Within ML-r2SCAN, In solute in Ta at 650 K is found to have a free energy change per solute atom on segregation from the bulk to grain boundaries of -0.35 eV.

Mo solute in Ru at 750 K was studied in ML-r2SCAN, where its free energy change per solute atom on segregation from the bulk to grain boundaries equals -0.15 eV.

Within ML-r2SCAN, Ge solute in Ni at 800 K is found to have a free energy change per solute atom on segregation from the bulk to grain boundaries of -0.36 eV.

Mg solute in Ta at 400 K was studied in ML-r2SCAN, where its free energy change per solute atom on segregation from the bulk to grain boundaries equals -0.64 eV.

Cl in Al at 850 K was studied in ML-r2SCAN, where its free energy change per solute atom on segregation from the bulk to grain boundaries equals -1.39 eV.

S in Ru at 400 K was studied in ML-r2SCAN, where its free energy change per solute atom on segregation from the bulk to grain boundaries equals -1.71 eV.

Cr in Ni at 700 K was studied in ML-r2SCAN, where its free energy change per solute atom on segregation from the bulk to grain boundaries equals -0.18 eV.

Within ML-r2SCAN, Ta in Rh at 600 K is found to have a free energy change per solute atom on segregation from the bulk to grain boundaries of -0.19 eV.

Co solute in Pt at 400 K was studied in ML-r2SCAN, where its free energy change per solute atom on segregation from the bulk to grain boundaries equals 0.04 eV.

Within ML-r2SCAN, Mn solute in Au at 450 K is found to have a free energy change per solute atom on segregation from the bulk to grain boundaries of -0.05 eV.

Pt in Au at 750 K was studied in ML-r2SCAN, where its free energy change per solute atom on segregation from the bulk to grain boundaries equals -0.06 eV.

C in Pd at 850 K was studied in ML-r2SCAN, where its free energy change per solute atom on segregation from the bulk to grain boundaries equals -0.21 eV.

Within ML-r2SCAN, H in Ag at 600 K is found to have a free energy change per solute atom on segregation from the bulk to grain boundaries of 0.00 eV.

Within ML-r2SCAN, Se in Cu at 900 K is found to have a free energy change per solute atom on segregation from the bulk to grain boundaries of -0.78 eV.

Within ML-r2SCAN, Sn solute in W at 600 K is found to have a free energy change per solute atom on segregation from the bulk to grain boundaries of -1.55 eV.

Se-doped hcp-Co at 600 K was studied in ML-r2SCAN, where its free energy change per solute atom on segregation from the bulk to grain boundaries equals -0.71 eV.

Cr solute in Ni at 800 K was studied in ML-r2SCAN, where its free energy change per solute atom on segregation from the bulk to grain boundaries equals -0.18 eV.

Within ML-r2SCAN, Fe solute in Ti at 600 K is found to have a free energy change per solute atom on segregation from the bulk to grain boundaries of -0.39 eV.

Sc-doped hcp-Co at 450 K was studied in ML-r2SCAN, where its free energy change per solute atom on segregation from the bulk to grain boundaries equals -0.74 eV.

W solute in Ta at 900 K was studied in ML-r2SCAN, where its free energy change per solute atom on segregation from the bulk to grain boundaries equals -0.12 eV.

Zr solute in Ni at 650 K was studied in ML-r2SCAN, where its free energy change per solute atom on segregation from the bulk to grain boundaries equals -1.13 eV.

F solute in Al at 900 K was studied in ML-r2SCAN, where its free energy change per solute atom on segregation from the bulk to grain boundaries equals -0.72 eV.

Within ML-r2SCAN, Hg in Pt at 400 K is found to have a free energy change per solute atom on segregation from the bulk to grain boundaries of -0.38 eV.

Nb solute in Pt at 600 K was studied in ML-r2SCAN, where its free energy change per solute atom on segregation from the bulk to grain boundaries equals -0.07 eV.